Surrogate-model predictions

Task: estimate the surrogate r2SCAN+rVV10 result for a film of Sc₂C(10-10) on Rb₂PtS₂(011) (remark: this method failed a lab check: work of separation).
Answer: work of separation per unit area 1.01 J/m2

Q: What does surrogate r2SCAN+rVV10 give for a film of BaSnO₃(110) on orthorhombic perovskite BaTiO₃(100)?
A: The work of separation per unit area is 1.51 J/m2.

Task: estimate the surrogate r2SCAN+rVV10 result for R-3c Ni3C(11-23) on P4/nmm HfSiS(001).
Answer: work of separation per unit area 1.72 J/m2

Q: What does surrogate r2SCAN+rVV10 give for Pmn21 WTe2(001) on Pbam Pb3O4(100) (remark: this method failed a lab check: work of separation)?
A: The work of separation per unit area is 0.27 J/m2.

Task: estimate the surrogate r2SCAN+rVV10 result for the VC(001) (rock salt type)/K(110) interface (remark: this method has passed no lab check, and failed one on pairs that react).
Answer: interface separation energy 0.84 J/m2

Q: What does surrogate r2SCAN+rVV10 give for Ce(111) on LaOCl(001) (matlockite structure) (remark: this method failed a lab check: a work of adhesion's change between two substrates)?
A: The interface separation energy is 0.77 J/m2.

Task: estimate the surrogate r2SCAN+rVV10 result for the TaN-terminated TaN(11−21) (ε-TaN structure)/Pb(111) interface (remark: this method has passed no lab check, and failed one on pairs that react).
Answer: interface separation energy 1.62 J/m2

Q: What does surrogate r2SCAN+rVV10 give for P63/mmc Ti2GaN(0001) on Immm V3B4(001)?
A: The work of separation per unit area is 4.79 J/m2.